Calculated results with some random noise added

Task: estimate the approximate HSE06 result for the selenium-hydrogen pair (Se_P–H_i) in InP.
Answer: (+2/0) CTL below the CBM 1 eV

Q: What does approximate HSE06 give for the platinum-fluorine pair (Pt_Si–F_i) in Si (remark: at or just beyond a band edge in HSE06)?
A: The (−1/−2) CTL below the CBM is 0.09 eV.

Q: What does approximate HSE06 give for the iron-magnesium pair (Fe_Ga–Mg_Ga) in β-Ga2O3?
A: The (+1/0) CTL below the CBM is 3.08 eV.

Task: estimate the approximate HSE06 result for the beryllium-vacancy pair (Be_Ga–V_As) in GaAs.
Answer: (+2/0) CTL below the CBM 0.83 eV

Q: What does approximate HSE06 give for the hafnium-zirconium pair (Hf_Y–Zr_Y) in cubic Y2O3?
A: The (+1/0) CTL below the CBM is 0.89 eV.

Task: estimate the approximate HSE06 result for Ga on Hf's site next to Y on Zr's site in HfZrO4 (Pc) (an ordered alloy) (remark: the host may rearrange around Ga_Hf–Y_Zr(+1)).
Answer: (+1/0) CTL below the CBM 4.84 eV

Task: estimate the approximate HSE06 result for the nitrogen-vacancy pair (N_O–V_O) in zircon-type ZrSiO4 (remark: N_O–v_O(+1) has rearranged away from the named sites).
Answer: (+1/−1) CTL below the CBM 2.92 eV

Task: estimate the approximate HSE06 result for the carbon-copper pair (C_O–Cu_i) in alpha-quartz SiO2 (P3221, #154) (remark: the host may rearrange around C_O–Cu_i(-3); C_O–Cu_i(-3) may not be converged).
Answer: (−1/−3) CTL below the CBM 1.19 eV

Q: What does approximate HSE06 give for the carbon-oxygen pair (C_Si–O_N) in β-Si3N4?
A: The (0/−1) CTL below the CBM is 1.74 eV.

Task: estimate the approximate HSE06 result for Be on C's site next to O on C's site in C (Fd-3m).
Answer: (+1/0) CTL below the CBM 5.27 eV

Task: estimate the approximate HSE06 result for the lutetium-scandium pair (Lu_Hf–Sc_Hf) in baddeleyite-type HfO2 (remark: the host may rearrange around Lu_Hf–Sc_Hf(+1)).
Answer: (+1/0) CTL below the CBM 5.46 eV

Task: estimate the approximate HSE06 result for the manganese-vacancy pair (Mn_Ga–V_N) in GaN.
Answer: (0/−1) CTL below the CBM 0.47 eV

Task: estimate the approximate HSE06 result for the oxygen-oxygen pair (O_N–O_N) in h-BN.
Answer: (0/−1) CTL below the CBM 0.78 eV

Q: What does approximate HSE06 give for chlorine on the carbon site in 4H-SiC?
A: The (+3/+2) CTL below the CBM is 1.54 eV.